ML estimates for real and hypothetical materials (not simulated directly)

ML-r²SCAN run on lanthanum thulium nickel oxide La4Tm2Ni3O12 (P3m1, #156) (remark: 4f levels left out) finished: predicted bandgap = 1.9 eV
ML-r²SCAN+U run on Sr8MgRh4WO20 (P4/n, #85) finished: predicted bandgap = 0.0 eV